At the ML-r2SCAN meta-GGA level, monoclinic HfTiZn₈Ag₈Pt₄ (No. 11) shows an intraband plasma frequency of 3.70 eV.

According to ML-r2SCAN meta-GGA, orthorhombic MgAu₈Sb₂ (No. 71) has an intraband plasma frequency of 5.28 eV.